triclinic CsNaSi2O5 (P-1, No. 2) | ML-r²SCAN | electron effective mass: 0.46 m0
cubic barium strontium oxide (BaSr3O4) (Pm-3m, No. 221) | ML-r²SCAN+rVV10 | electron effective mass: 0.52 m0